compound	space group	case	functional	remark	result
Pm-3m VIr3(111) on P31c Ge3N4(10-10)	-	-	ML-r2SCAN+rVV10	this method failed a lab check	work of separation 2.84 J/m²
NiRu3Sb8	P1, No. 1	(0 1 1)-oriented surface	ML-RPBE	-	adsorption energy of C by RPBE 3.30 eV
monolayer HfS2 on Cu(110)	-	-	ML-r2SCAN+rVV10	-	unrelaxed work of separation 1.13 J/m²
C17H14Cl2O3	P-1, No. 2	neutral missing Cl atom (VCl), Cl-rich conditions	ML-r2SCAN+rVV10	-	formation energy 2.43 eV
LiDy2AgSe4	P63/mmc, No. 194	temperature: 300	ML-r²SCAN	-	mean lattice thermal conductivity with one isotope of each element at 300 K by the Boltzmann equation in r2SCAN 1.00 W/(m K)
MgHf4Ti3Pt2Sn2Bi2Pd	Cm	-	ML-r²SCAN	-	bulk modulus 122 GPa
amorphous Ti35Ta32Ni19Zr14 oxide	-	-	ML-r²SCAN	a learned potential made the glass	static dielectric constant 22.0
1L-SnSe in contact with CoSi2(111)	-	-	ML-r2SCAN+rVV10 with HSE06 band edges	this method failed a lab check	electron barrier 1.02 eV
amorphous SiO2/HfO2 with an oxide layer of 75% Ce and 25% W	-	-	ML-r²SCAN	a learned potential made the glass; this method failed a lab check; the HfO2 is largely crystalline	threshold shift -0.487 V
Sc2PtFe3	R-3m, No. 166	neutral missing Fe atom (VFe), Fe-rich conditions	ML-r²SCAN	-	formation energy 2.08 eV
BeGe2P2	P-4	Co on Ge's site	ML-r2SCAN with HSE06 band edges	further charges may be stable	transition level above valence band (+1/0) 0.13 eV
In0.625Ga0.375As0.0625P0.9375/Si0.09375Ge0.90625 on Si0.5Ge0.5(001)	-	-	ML-HSE06 + spin-orbit coupling	this method failed a lab check	hole barrier from the first layer into the second -0.79 eV
a-Ge–Si–As–Se–S (16 at.% Ge, 18 at.% Si, 14 at.% As, 10 at.% Se and 42 at.% S)	-	-	ML-r2SCAN+D3	a learned potential made the glass	formation energy -0.33 eV/atom
HfRuAl	I-43m, No. 217	(1 0 0)-oriented surface	ML-r²SCAN	-	work function 3.86 eV
P-3m1 Ti2O(01-11) on Im-3m W(111), fit 3	-	-	ML-r2SCAN+rVV10	this method failed a lab check	work of separation 4.11 J/m²
Re(0001) on a scheelite-structured LiYF4(101) substrate	-	-	ML-r2SCAN+rVV10 with HSE06 band edges	-	electron barrier 4.19 eV